Estimates, from a fitted model

compound | ML-estimated band gap [eV]
BaNaInS3, 3.2
Ca0.7Mg0.3MnO3, 1.5
BiOCl0.37Br0.63, 2.8
Y2Ag4Te5S6, 1.0
Pb0.87Sn0.13S, 0.60
K2Ga3AgTe6, 1.1
MgS0.7O0.3, 5.0
ZnSc2Se3.96O0.04, 1.4